Estimated by a model fitted to DFT

At the estimated r2SCAN+rVV10 level, TbMg(110) on a magnesium diboride (10-11) substrate shows a work per unit area to separate the interface into two free surfaces of 2.2 J/m^2.
At the estimated r2SCAN+rVV10 level, chromium monoboride (010) on a niobium arsenide (001) substrate shows a work per unit area to separate the interface into two free surfaces of 4.7 J/m^2.
According to estimated r2SCAN+rVV10, thorium monophosphide (100) on a cubic carbon(100) substrate (remark: this method failed a lab check: work of separation) has a work per unit area to separate the interface into two free surfaces of 3.1 J/m^2.
At the estimated r2SCAN+rVV10 level, manganese bismuth (10-10) on a palladium silicide (11-21) substrate shows a work per unit area to separate the interface into two free surfaces of 1.7 J/m^2.
According to estimated r2SCAN+rVV10, P-3m1 PtTe2(0001) on P6/mmm FeSn(0001) has a work per unit area to separate the interface into two free surfaces of 1.3 J/m^2.
According to estimated r2SCAN+rVV10, Fm-3m Rh2P(100) on Fm-3m LiF(100) (remark: this method failed a lab check: work of separation) has a work per unit area to separate the interface into two free surfaces of 1.1 J/m^2.
According to estimated r2SCAN+rVV10, Sc3InN(100) on an YNiBi(100) substrate (remark: this method failed a lab check: work of separation) has a work per unit area to separate the interface into two free surfaces of 2.5 J/m^2.
According to estimated r2SCAN+rVV10, copper(110) on a nickel germanide (001) substrate has a work per unit area to separate the interface into two free surfaces of 3 J/m^2.